Rough figures, taken from calculations and perturbed at random

[approximate HSE06] alpha-quartz SiO2 in P3221, Ga on Si's site next to interstitial Li (remark: Ga_Si–Li_i(-2) can rearrange into a lower defect; the host may rearrange around Ga_Si–Li_i(-2); some electrons of Ga_Si–Li_i(-2) may be the host's own; Ga_Si–Li_i can rearrange into a lower defect): charge-state transition level (2−/0) referenced to the VBM = 7.71 eV